Surrogate-model predictions

estimated HSE06 hybrid DFT run on wurtzite gallium nitride in P6_3mc, substitutional S on the N site paired with substitutional Mn on the Ga site (S_N–Mn_Ga) finished: pair binding energy (energy released on pairing) for Mn_Ga⁺¹ + S_N⁺¹ -> (Mn_Ga–S_N)⁺² = -0.12 eV